Estimates for ideal, clean interfaces

When face-centered cubic Pb(100)/tetragonal ZnF2(100) is calculated with surrogate r²SCAN+rVV10 (remark: this method failed a lab check: work of separation), the work of separation is 0.43 J/m2.
We ran surrogate r²SCAN+rVV10 on P4/nmm LaCuOSe(100) on Pnma CsPbBr3(010) and found that its work of separation is 0.62 J/m2.
We ran surrogate r²SCAN+rVV10 on TiN(001) in contact with BaWO4(001) (scheelite structure) (remark: this method failed a lab check: a work of adhesion's change between two substrates) and found that its work of separation is 0.78 J/m2.
When NiAl(110) in contact with InTaO4(010) (wolframite structure) is calculated with surrogate r²SCAN+rVV10 (remark: this method failed a lab check: a work of adhesion's change between two substrates), the work of separation is 1.86 J/m2.
We ran surrogate r²SCAN+rVV10 on R-3m Bi2Te2Se(0001) on Pnnm FeP2(001) and found that its work of separation is 0.73 J/m2.
When cubic TbHg(100)/monoclinic As2Te3(201) is calculated with surrogate r²SCAN+rVV10 (remark: this method failed a lab check: work of separation), the work of separation is 2.85 J/m2.
We ran surrogate r²SCAN+rVV10 on cubic ZrB12(100)/cubic ZrN(100) and found that its work of separation is 2.75 J/m2.
We ran surrogate r²SCAN+rVV10 on Pt(111) in contact with Ta2C(01−12) (anti-CdI2 structure) (remark: this method has passed no lab check, and failed one on pairs that react) and found that its work of separation is 5.04 J/m2.
We ran surrogate r²SCAN+rVV10 on C2/m Pt3Si(10-1) on Pm-3m ScPt3(100) and found that its work of separation is 3.58 J/m2.
When CsCl-type YAg(111)/B2 YbIn(111) is calculated with surrogate r²SCAN+rVV10, the work of separation is 2.82 J/m2.
We ran surrogate r²SCAN+rVV10 on Pm-3m CoGa(110) on Fm-3m NaBr(100) (remark: this method failed a lab check: work of separation) and found that its work of separation is 0.34 J/m2.
We ran surrogate r²SCAN+rVV10 on La(001) on Ru-ended RuSi(111) (caesium chloride structure) (remark: this method has passed no lab check, and failed one on pairs that react) and found that its work of separation is 3.75 J/m2.